# Values estimated by a neural network for known or invented materials

According to ML-r2SCAN, Cu2TiGe (space group #63) has a width of hyperbolic range of 0.000 eV.

At the ML-r2SCAN+U level, EuCd3S4 (space group Pm-3n) shows a lead of parallel spins over the best other order of 1 meV per magnetic atom.